Predictions of a model fitted to DFT.

At the ML-r2SCAN+rVV10 with HSE06 band edges level, Si₂N₂O(100) on top of ZnGeP₂(110) shows a valence offset (film less substrate) of -2.13 eV.